Estimated by a model fitted to DFT

crystal; space group; case; method; result
o-hafnia; Pca21, #29; silicon substituting for hafnium next to lutetium substituting for hafnium; ML-DFT-HSE06; binding energy (positive if they attract) (Lu_Hf(0) + Si_Hf(+1) → Lu_Hf–Si_Hf(+1)) 0.44 eV
h-BN; P63/mmc; Cl on N's site next to Cl on N's site; ML-predicted DFT-HSE06; binding energy (positive if they attract) (Cl_N(+2) + Cl_N(+2) → Cl_N–Cl_N(+4)) -2.65 eV